1. magnesium cadmium antimonide Mg2CdSb2 (P4_2/nmc): ML-r2SCAN+rVV10 predicted VBM–CBM gap 0.70 eV
2. La4V2C3S3 (R3m): ML-r2SCAN formation energy per atom -1.25 eV per atom
3. Hf2Mn intermetallic (I4/mcm), V_Mn⁰ defect, at the Mn-rich extreme: ML-r2SCAN ΔEf 1.68 eV
4. YSiS (P31m): ML-vdW-DF3-opt2 formation energy per atom -1.39 eV per atom
5. TlSbTe2(11-20) (R-3m)/CaBr2(010) (Pnnm) heterojunction, fit 2: ML-r2SCAN+rVV10 with HSE06 band edges valence band offset Ev(film) − Ev(substrate) 2.77 eV
6. Zn0.3125Cd0.6875Se/InAs0.125P0.875 on InAs0.25P0.75(001): ML-HSE06 with spin–orbit coupling (remark: this method failed a lab check) valence band offset Ev(first layer) − Ev(second layer) -0.42 eV
7. HfSe3(001) (P2_1/m) with a Sr3BiN(110) (Pm-3m) overlayer: ML-r2SCAN+rVV10 (remark: this method failed a lab check) work of interfacial separation 0.92 J m-2
8. rubidium titanium oxide Rb2Ti3O7 (P2_1/m), (100) facet: ML-r2SCAN ionization energy 3.90 eV
9. manganese indium gallium oxide Mn3In4Ga2O12 (Fmm2): ML-r2SCAN modulus of elasticity in shear 57 GPa
10. F-terminated diamond(110)/Ru2P interface: ML-r2SCAN specific interface energy γi -3.34 J m-2
11. rubidium platinum sulfide RbPt2S3 (R-3m), F_S defect: ML-HSE06 (remark: further charges may be stable) (0/+) thermodynamic transition level above the valence band edge 0.97 eV
12. interface between Fe3W and HfO2: ML-r2SCAN (remark: a learned potential made the glass; this method failed a lab check) EWF 4.10 eV